Estimates from a network trained on simulations (not calculations).

| compound | theory | remark | result |
|---|---|---|---|
| Mg2GeO4(111)/LaCuOS(001) heterostructure | ML-r2SCAN+rVV10 with HSE06 band edges | - | valence band lineup (Mg2GeO4 measured from LaCuOS) -3.06 eV |
| KBrO3(11-20)/CuGaSe2(110) heterostructure | ML-r2SCAN+rVV10 with HSE06 band edges | - | valence band lineup (KBrO3 measured from CuGaSe2) -3.01 eV |
| Ge2ON2(110)/Bi2TeO5(100) heterostructure | ML-r2SCAN+rVV10 with HSE06 band edges | - | valence band lineup (Ge2ON2 measured from Bi2TeO5) -0.61 eV |
| BaF2(111)/BAsO4(100) heterostructure | ML-r2SCAN+rVV10 with HSE06 band edges | - | valence band lineup (BaF2 measured from BAsO4) 1.59 eV |
| MgO(100)/InGaO3(11-20) heterostructure, lattice match 2 | ML-r2SCAN+rVV10 with HSE06 band edges | - | valence band lineup (MgO measured from InGaO3) 0.10 eV |
| Na2HgO2(001)/cubic CdS(100) heterostructure | ML-r2SCAN+rVV10 with HSE06 band edges | - | valence band lineup (Na2HgO2 measured from CdS) 0.02 eV |
| Bi2O2Se(112)/CuInS2(110) heterostructure, lattice match 2 | ML-r2SCAN+rVV10 with HSE06 band edges | - | valence band lineup (Bi2O2Se measured from CuInS2) -0.55 eV |
| cubic LaAlO3(110)/BeSe(110) heterostructure, lattice match 2 | ML-r2SCAN+rVV10 with HSE06 band edges | - | valence band lineup (LaAlO3 measured from BeSe) -2.95 eV |
| ZnIn2Te4(001)/NbBO4(100) heterostructure | ML-r2SCAN+rVV10 with HSE06 band edges | - | valence band lineup (ZnIn2Te4 measured from NbBO4) 3.63 eV |
| K2SiF6(110)/InSb(110) heterostructure | ML-r2SCAN+rVV10 with HSE06 band edges | - | valence band lineup (K2SiF6 measured from InSb) -6.21 eV |
| BAs(110)/cubic ZrO2(110) heterostructure | ML-r2SCAN+rVV10 with HSE06 band edges | - | valence band lineup (BAs measured from ZrO2) 3.67 eV |
| PbI2(0001) [4H polytype]/4H SiC(0001)A heterostructure | ML-r2SCAN+rVV10 with HSE06 band edges | - | valence band lineup (PbI2 measured from SiC) -0.57 eV |
| Ca2Sn(001)/YOF(0001) heterostructure | ML-r2SCAN+rVV10 with HSE06 band edges | - | valence band lineup (Ca2Sn measured from YOF) 5.62 eV |
| Fm-3m MgSe(100) on C2/c Ba2ZnO3(001) | ML-r2SCAN+rVV10 with HSE06 band edges | - | valence band lineup (MgSe measured from Ba2ZnO3) 1.55 eV |
| Fm-3m PbSe(110) on P21/c Ca3WO6(010) | ML-r2SCAN+rVV10 with HSE06 band edges | - | valence band lineup (PbSe measured from Ca3WO6) 3.00 eV |
| BaSrTi2O6(100) [perovskite (110)]/hexagonal Si3N4(11-20) heterostructure | ML-r2SCAN+rVV10 with HSE06 band edges | - | valence band lineup (BaSrTi2O6 measured from Si3N4) -1.14 eV |
| Bi2O2Se(103)/Sm2O2Te(103) heterostructure | ML-r2SCAN+rVV10 with HSE06 band edges | 4f levels left out | valence band lineup (Bi2O2Se measured from Sm2O2Te) -0.71 eV |
| Ag2BaGeS4(001)/MoSe2(0001) heterostructure, lattice match 2 | ML-r2SCAN+rVV10 with HSE06 band edges | - | valence band lineup (Ag2BaGeS4 measured from MoSe2) 0.05 eV |
| La2Si2O7(001)/RbHoSe2(10-14) heterostructure | ML-r2SCAN+rVV10 with HSE06 band edges | 4f levels left out | valence band lineup (La2Si2O7 measured from RbHoSe2) -2.73 eV |
| ZnSe(110)/MgGeN2(100) heterostructure | ML-r2SCAN+rVV10 with HSE06 band edges | - | valence band lineup (ZnSe measured from MgGeN2) 0.91 eV |
| GaAs(100)/GdTaO4(001) heterostructure | ML-r2SCAN+rVV10 with HSE06 band edges | 4f levels left out | valence band lineup (GaAs measured from GdTaO4) 4.45 eV |
| InP(110)/Rb2O(110) heterostructure | ML-r2SCAN+rVV10 with HSE06 band edges | - | valence band lineup (InP measured from Rb2O) 0.49 eV |
| CaS(100)/Mg2Si(111) heterostructure | ML-r2SCAN+rVV10 with HSE06 band edges | - | valence band lineup (CaS measured from Mg2Si) -2.64 eV |
| AgCu2PS4(010)/Ba3V2O8(0001) heterostructure | ML-r2SCAN+rVV10 with HSE06 band edges | - | valence band lineup (AgCu2PS4 measured from Ba3V2O8) 0.14 eV |
| KNdS2(0001)/TeO2(101) heterostructure | ML-r2SCAN+rVV10 with HSE06 band edges | 4f levels left out | valence band lineup (KNdS2 measured from TeO2) 2.33 eV |
| K2Se(110)/Co3O4(110) heterostructure, lattice match 2 | ML-r2SCAN+rVV10 with HSE06 band edges | - | valence band lineup (K2Se measured from Co3O4) 0.29 eV |
| F-43m CdS(110) on Fm-3m Li2S(110), fit 2 | ML-r2SCAN+rVV10 with HSE06 band edges | - | valence band lineup (CdS measured from Li2S) 0.37 eV |
| PbI2(0001) [4H polytype]/BaAl2O4(0001) heterostructure | ML-r2SCAN+rVV10 with HSE06 band edges | - | valence band lineup (PbI2 measured from BaAl2O4) 0.09 eV |
| CdBr2(0001) [4H polytype]/HfSe3(001) heterostructure | ML-r2SCAN+rVV10 with HSE06 band edges | - | valence band lineup (CdBr2 measured from HfSe3) -2.17 eV |
| P21/c XeF4(100) on R-3 ZnPdF6(01-12) | ML-r2SCAN+rVV10 with HSE06 band edges | - | valence band lineup (XeF4 measured from ZnPdF6) 0.45 eV |
| PtS2(0001)/PbSe(110) heterostructure | ML-r2SCAN+rVV10 with HSE06 band edges | - | valence band lineup (PtS2 measured from PbSe) -0.82 eV |
| Fm-3m BaO(100) on I-4 ZnIn2Te4(100) | ML-r2SCAN+rVV10 with HSE06 band edges | - | valence band lineup (BaO measured from ZnIn2Te4) 0.33 eV |